Estimates for ideal, clean interfaces

ML-predicted r2SCAN+rVV10 gives CsCl-type NdZn(110) with a tetragonal VNi3(001) overlayer a separation work of 3.36 J/m2. ML-predicted r2SCAN+rVV10 gives tetragonal dihafnium silicide (001) with a tetragonal tantalum tetratelluride (100) overlayer a separation work of 3.02 J/m2. ML-predicted r2SCAN+rVV10 gives tetragonal chromium dioxide (110) with an orthorhombic chromium monoboride (111) overlayer a separation work of 2.36 J/m2. ML-predicted r2SCAN+rVV10 predicts that Cmmm Nb5B6(010) on I41md NbP(101) has a separation work of 4.29 J/m2.